Estimates, from a fitted model

ML-estimated band gap energy [electron volts]:
K3Sn3P4Co is 0.95
GaO4Re is 0.59
Cs0.8K0.2CdBr3 is 3.96
CsCl0.94Br0.06 is 7.90
Rb2SnBr5.82I0.18 is 2.66
LiNdS2O8 is 7.33
CaVAgS4 is 1.38
CsZn2.8Cd1.2In5Te12 is 1.53
Br0.8F0.2 is 2.17
Si0.97Sn0.03 is 1.01
monoclinic Ag2Hg6.93Tl0.07P8Br6 (C2/m) is 1.63
hexagonal InSm3FeS7 (P6_3) is 1.33
Te2Si2O7 (C2/m) is 4.67
TmInN2 is 2.25
CsDyCdTe3 is 1.79
CdGd2S4 is 2.51
CeZn2Cd2S6 is 2.51
Cu3P6C6H16O14 is 3.36
CaZrO0.11S2.89 is 2.16
NaGd0.9Yb0.1Se2 is 2.79
Tl6NiTe2O10 is 2.41
PbFeAlO4 is 2.61
LiTlTe2 is 0.54
Li2HgO2 is 3.30